A fitted model's guesses for possibly hypothetical materials (not first-principles results):

ML-HSE06 hybrid DFT run on orthorhombic rubidium lead zinc fluoride Rb₂PbZnF₈ [#65] finished: predicted direct gap Eg,dir with spin-orbit coupling included = 4.12 eV
ML-HSE06 hybrid DFT run on rhombohedral calcium zinc titanium oxide CaZnTi₂O₆ [#146] finished: predicted direct gap Eg,dir with spin-orbit coupling included = 4.99 eV